These calculated values have been blurred a little, so none is exact.

For V_Ti-mediated Pd_Ti diffusion in hcp titanium (P6_3/mmc), we find the approximate r2SCAN meta-GGA activation energy of diffusion to be about 2.66 eV.
In the approximate HSE06 with spin–orbit coupling description of the ZnxCd1−xSe (x = 0.125)/ZnxCd1−xSe (x = 0.5) heterojunction (substrate: InP(001)), the electron barrier from the first layer into the second is about 0.3 eV.
The segregation energy from the bulk obtained with approximate r²SCAN (Ansatz, on VASP's structure) for Se_Si at the a-Ti0.50Si0.50/Si contact (plane 2, site 1, 4 Si neighbours, sample 19) is -1.9 eV.
System: F on O's site next to In on Hf's site in monoclinic HfO2 (P21/c); functional: approximate HSE06 hybrid DFT; transition level below conduction band (0/-2): about 0.43 eV.
The approximate r2SCAN meta-GGA value of the upper bound on the migration barrier (in all three dimensions) for interstitial platinum diffusion in orthorhombic yttrium trifluoride (Pnma, net charge 0) is 1.57 eV.
The approximate HSE06 hybrid DFT value of the migration barrier (in all three dimensions) for V_S-mediated O_S diffusion in zinc-blende ZnS (F-43m, doubly positive) is about 1.36 eV.
Going by approximate HSE06 hybrid DFT, the binding energy (positive if they attract) (Fermi level at mid-gap) for N on S's site next to Re on Mo's site in 2H-MoS2 (P63/mmc) (remark: the donor level of Re_Mo is probably too deep) should be about 0.70 eV.
Within approximate HSE06 hybrid DFT, the transition level above valence band (0/-2) for a H_i-B_Si pair in alpha-quartz silicon dioxide (remark: B_Si–H_i(-2) is lower with its parts further apart; the host may rearrange around B_Si–H_i(-2)) comes to 6.92 eV.
At the approximate r²SCAN with HSE06 band edges level, the electron barrier for the Cu3Se2/Ge(100) interface (remark: this method failed its lab check) is about 1.03 eV.
Q: What is the approximate HSE06 hybrid DFT metastable transition level above valence band (+2/+1) for a Ga_i-S_O pair in beta-gallia (C2/m)? A: about 2.96 eV.
The conduction offset (film less substrate) obtained with approximate r²SCAN+rVV10 with HSE06 band edges for the Ibam Ba2ZnBi2(010)/P6_3mc CdS(11-20) heterojunction is about 0.0 eV.
Note that the approximate r²SCAN+rVV10 with HSE06 band edges conduction offset (film less substrate) for the I4_1/amd HfSiO4(101)/Pnma YF3(010) heterojunction is -0.27 eV.
The upper bound on the migration barrier (in all three dimensions) that approximate r2SCAN meta-GGA assigns to interstitial chlorine diffusion in 4H-carborundum (P6_3mc, singly negative) is about 2.2 eV.
According to approximate r²SCAN with HSE06 band edges, the electron barrier for the HfW2/6H-SiC(0001) interface (remark: this method failed its lab check) equals 0.83 eV.
Approximate r²SCAN (Ansatz, on a learned potential's structure, coarse mesh) | a (20-21) grain boundary in ruthenium with interstitial oxygen at both site 1 and site 3 | segregation energy per defect | about -1.50 eV
Modelling N-doped Mo at 750 K with approximate r2SCAN meta-GGA, one finds that the free energy of segregation to grain boundaries is about -1.87 eV.
Approximate HSE06 with spin–orbit coupling electron barrier from the first layer into the second for In0.875Ga0.125P/GaAs0.625P0.375 on Al0.1875Ga0.8125As(001): 0.29 eV.
Modelling a V_O-Cl_O pair in m-zirconium oxide with approximate r2SCAN meta-GGA, one finds that the binding energy (positive if they attract) (Cl_O(0) + v_O(-1) → Cl_O–v_O(-1)) is 0.18 eV.
